HfO2–Ta2O5–SiO2 glass (70.1 mol% HfO2, 13 mol% Ta2O5, 16.9 mol% SiO2) was studied in ML-r²SCAN (remark: a learned potential made the glass), where its static relative permittivity εr equals 15.6. Within ML-r²SCAN, amorphous W72As28 oxide (remark: a learned potential made the glass) is found to have a static relative permittivity εr of 10.9. Within ML-r²SCAN, TeO2–HfO2 glass (60 mol% TeO2, 40 mol% HfO2) (remark: a learned potential made the glass) is found to have a static relative permittivity εr of 16.9. Al5Si12Sb8Te75 glass (at.%) was studied in ML-r²SCAN (remark: a learned potential made the glass), where its static relative permittivity εr equals 22.6.